None of the values below was calculated or measured; each is a machine-learned estimate of what the named method would yield. Some random noise has been added.

In ML-predicted r2SCAN, the relaxed separation work associated with δ-MoN-type MoN(10-10) coated with Os(0001), with 1.2e15 atoms/cm² of Ti at the boundary (remark: not checked against measurements) is about 4.28 J/m2.
With exchange and correlation described by ML-predicted r2SCAN, the relaxed work of separation (cost per unit area of detaching the film, with the impurity on the more favourable face) for Cr(110) on TiB(210) (FeB structure) with Cl at 8.9 atoms per nm² trapped beneath the film (remark: not checked against measurements) is 0.28 J/m2.
If ML-predicted r2SCAN is used for RuAl(110)/ZrO2(111) (baddeleyite structure) with Mn at 0.62 monolayer coverage between film and substrate (remark: not checked against measurements), the resulting relaxed interfacial work of separation is 1.9 J/m2.
Note that the ML-predicted HSE06 defect-pair binding energy for the 1NN complex of the Nb_i defect with an extra Ti atom between lattice sites in GaAs (remark: all defects neutral) is 1.2 eV.
The interface segregation energy (lowest-energy interface site minus semiconductor bulk site) obtained with ML-predicted r2SCAN for one Al atom in an interstitial position at the buried interface of W-covered Si(001) (remark: an idealized interface) is -2.24 eV.
With ML-predicted HSE06, the binding energy (neutral pair relative to its separate neutral parts, positive if bound) for the 1NN complex of the C interstitial with Mn occupying one Si site in SiGe, ordered as zinc blende (the real alloy is random) is 2.74 eV.
ML-predicted r2SCAN interfacial segregation energy (energy at the preferred interface site, taking the semiconductor interior as zero) for Mn at an interstitial site sitting between the Sc2Pt (relaxed from COD 2106085) film and the Si(110) surface (remark: an idealized interface): -1.69 eV.
System: Sb(0001) on LaGaO3(120) (orthorhombic perovskite structure) with 6.1 F atoms per square nanometre where the two meet (remark: this method failed a lab check: a work of adhesion's change between two substrates); functional: ML-predicted r2SCAN+rVV10; relaxed separation energy per unit area: 1.23 J/m2.
For a system consisting of SiGe (F-43m) with Cu at a site normally held by Ge sitting right next to Pd substituting for Ge, the ML-predicted HSE06 pairing energy (isolated neutral defects minus neutral pair, positive if bound) is about 0.6 eV.
The value we adopt for the ML-predicted r2SCAN work of separation after relaxation of the Sn(100)/Mo2N(101) (anti-anatase structure) interface after the addition of 11.8 atoms/nm² of Cl (remark: not checked against measurements) is 0.3 J/m2.
For a pair of adjacent defects in Si (Fd-3m) comprising the Al_Si substitutional defect and Ga on a host lattice site, the binding energy (drop in energy from two distant neutral defects to one neutral pair) at the ML-predicted HSE06 level of theory is 0.4 eV.
System: rutile-type MgF2(101) coated with Rh(111), with 3.0e14 H atoms per square centimetre at the boundary (remark: this method failed a lab check: a work of adhesion's change between two substrates); functional: ML-predicted r2SCAN+rVV10; relaxed work of separation (cost per unit area of detaching the film, with the impurity on the more favourable face): 0.4 J/m².
As for the first-neighbour pair formed by the Y-on-Ge substitution and H on the Ge sublattice in SiGe, ordered as zinc blende (the real alloy is random), the pair stabilization energy (energy saved by combining two neutral defects into a neutral complex) with ML-predicted HSE06 comes out at about 2.93 eV.
Within ML-predicted r2SCAN+rVV10, the relaxed separation work (lower of the values for leaving the impurity on the film or on the substrate) for Fe2P-type Pd2Si(11-21) coated with Os(0001), with a sheet density of 5.6e14 Ti atoms per cm² at the boundary (remark: this method has passed no lab check, and failed one on pairs that react) comes to 3.99 J/m2.
The table lists the ML-predicted HSE06 pair binding energy (neutral charge states, negative if unbound) for one Au atom in an interstitial position and the Cr interstitial on neighbouring sites in SiGe, ordered as zinc blende (the real alloy is random) as 0.85 eV.
